Estimates, from a fitted model

ML-estimated band gap energy [eV]:
BeCu2Sb0.5As1.5 is 0.72
Ti0.97V0.03O2 is 3.17
ScAlMoO6 is 3.57
Cs2Ga2P2S9 is 3.40
Ba5CdGa5.88In0.12Se15 is 2.53
HoInO3 is 3.72
AgInSe4Si is 2.17
SnBiTe3 is 0.17